Estimated by a model fitted to DFT

compound	theory	remark	work of separation W_sep [J/m²]
Zn(0001) deposited on LaGaO3(010)	estimated r²SCAN+rVV10	this method failed a lab check: a work of adhesion's change between two substrates	1.49
trigonal SiTe2(0001)/cubic BP(111)B	estimated r²SCAN+rVV10	this method failed a lab check: work of separation	0.68
tetragonal Bi2O2Te(112)/tetragonal BaAl2Te4(100)	estimated r²SCAN+rVV10	-	0.27
fcc Pt(111)/cubic AlP(111)A	estimated r²SCAN+rVV10	this method failed a lab check: work of separation	3.33
cubic LiZn(110)/chalcopyrite ZnSnSb2(110)	estimated r²SCAN+rVV10	this method failed a lab check: work of separation	1.54
Rh(111) on VSi2(0001) (C40 structure)	estimated r²SCAN+rVV10	this method has passed no lab check, and failed one on pairs that react	4.84
Pnma PdGe(011) on I41/amd YSi2(101)	estimated r²SCAN+rVV10	-	1.93
rhombohedral La2GeI2(0001)/monoclinic Cu2SiSe3(010)	estimated r²SCAN+rVV10	-	0.2
Fm-3m Rb2S(110) on Pnma CaTiO3(010)	estimated r²SCAN+rVV10	-	0.62
tetragonal Ti5Se4(100)/tetragonal WSi2(001)	estimated r²SCAN+rVV10	-	1.16
C49 ZrSi2(021)/bcc V(100)	estimated r²SCAN+rVV10	-	4.08
P-3m1 Ta2C(01-11) on P63/mmc Er(0001)	estimated r²SCAN+rVV10	-	3.21